ML-RPBE gives the (123) surface of Ti5NbRh6 (space group Immm) a ΔE_H (RPBE) of -0.68 eV.
ML-r²SCAN+rVV10 gives lanthanum magnesium oxide glass (La0.65Mg0.35O1.325) (remark: a learned potential made the glass) a dens. of 5.51 g/cc.